Estimated by a model fitted to DFT

Formula	Theory	Remark	Work of separation [J/m²]
tetragonal Ca4Sb2O(001) grown on half-Heusler YPtSb(100)	ML-r2SCAN+rVV10	-	1.6
P-3m1 SrMg2Sb2(10-11) on Cmc21 Si2N2O(010)	ML-r2SCAN+rVV10	-	1.7
cubic SrCl2(111) grown on cubic Cs2PbCl6(111)	ML-r2SCAN+rVV10	-	0.2
α-Mg3Sb2(01-11) grown on orthorhombic PbO(100)	ML-r2SCAN+rVV10	-	0.3
bcc Nb(110) grown on cubic ZnFe2O4(100)	ML-r2SCAN+rVV10	this method failed a lab check: work of separation	3.6
orthorhombic PtGe(011) grown on rhombohedral Ni3Se2(10-11)	ML-r2SCAN+rVV10	-	1.1
Cu(111) on top of Y2Si2O7(110)	ML-r2SCAN+rVV10	this method failed a lab check: a work of adhesion's change between two substrates	1
AlB2-type YSi2(11-20) grown on cubic LiCl(100)	ML-r2SCAN+rVV10	this method failed a lab check: work of separation	0.4
orthorhombic Ru5Si3(100) grown on fcc Al(110)	ML-r2SCAN+rVV10	-	4.1
C15 ZrW2(100) grown on tetragonal WO3(001)	ML-r2SCAN+rVV10	this method failed a lab check: work of separation	3.2
rhombohedral MoB2(10-14) grown on monoclinic MnPS3(001)	ML-r2SCAN+rVV10	this method failed a lab check: work of separation	0.8
fcc Cu(100) grown on tetragonal CoPt(100)	ML-r2SCAN+rVV10	-	3.5
Al(111) on top of MgCO3(10−14)	ML-r2SCAN+rVV10	this method failed a lab check: a work of adhesion's change between two substrates	0.4
hexagonal C(0001) grown on GaSe(0001) [P6_3/mmc]	ML-r2SCAN+rVV10	this method failed a lab check: work of separation	0.3
tetragonal TiAl3(001) grown on ferroelectric orthorhombic ZrO2(100)	ML-r2SCAN+rVV10	this method failed a lab check: work of separation	1.8
hexagonal Zr3Al3C5(0001) grown on trigonal IrGe4(10-11)	ML-r2SCAN+rVV10	-	2.1